# Machine-learning estimates for known or invented materials (not first-principles results)

At the ML-HSE06 hybrid DFT level, Sr7SiN6 in P-62m shows an estimated band gap E_g of 1.6 eV. At the ML-DD-r²SCANH with spin-orbit coupling level, orthorhombic Ba₂Be₃H₁₀ (barium beryllium hydride) in Pmmn, #59 shows an estimated band gap E_g of 5.5 eV.